compound, symmetry, case, method, vacuum work function [eV]
tetragonal HfBRh2 (100), "I4/mmm, No. 139", -, ML-r2SCAN meta-GGA, 4.28
CaCuAl4, Cmcm, (021) surface, ML-r2SCAN+rVV10, 3.63
hexagonal Zr3Ni6Al2 (0001), "P-6m2, No. 187", -, ML-r2SCAN meta-GGA, 3.87
monoclinic NiCoGe2 (101), "P21, No. 4", -, ML-r2SCAN meta-GGA, 4.79
Ca2NiScPO3, P4/nmm, (102) surface, ML-r2SCAN meta-GGA, 3.06
monoclinic Ba4Ho8Rh12Ir11 (001), "P2/m, No. 10", -, ML-r2SCAN meta-GGA, 1.97
monoclinic EuTa2S6 (010), "P21/c, No. 14", -, ML-r2SCAN+D4, 5.10
TiTaVB6, P-6m2, (11-22) surface, ML-r2SCAN meta-GGA, 4.42
tetragonal FeNiH2 (101), "P4/mmm, No. 123", -, ML-r2SCAN meta-GGA, 4.55
YPdAuZn, R3m, (11-20) surface, ML-r2SCAN meta-GGA, 3.85
CuTiS2, P-3m1, (01-13) surface, ML-r2SCAN meta-GGA, 4.66
orthorhombic LaGa (001), "Cmcm, No. 63", -, ML-r2SCAN meta-GGA, 3.08